Estimated by a model fitted to DFT

Be on Zr's site next to interstitial F in monoclinic ZrO2 (space group P21/c) was studied in estimated hybrid DFT (HSE06) (remark: shallow levels aren't counted), where its trap depth E_c − E_t (-/3-) equals 2.92 eV.